Estimates, from a fitted model

compound | ML-estimated Young's modulus [GPa]
Ti0.9W0.1C 480
Al0.9Co0.1 130
Sc0.6Yb1.4Si2O7 196
Sr8YV7O27 88
NbTiLa 58
Zr5MoC6 414
Fe0.9Ni0.1 182
Cr3I2Br11 21.4
Zr0.8Sc0.2O1.9091 233
MnGeP2 (Pna21) 95
La0.1Yb1.9Ge2O7 (C2/m) 167
Cr2OsCoSb2 166
RbSiHN5 33.8
Zr3Si0.28Ge0.72C2 (P63/mmc) 279
InScO3 (C2/m) 185
NdSe6 35.5